{"compound": "BL Nb₂CSe₂", "method": "ML-r²SCAN+rVV10", "remark": "this method failed a lab check", "work of separation [J/m²]": 0.386}
{"compound": "BL MnSe", "method": "ML-r²SCAN+rVV10", "remark": "this method failed a lab check", "work of separation [J/m²]": 0.350}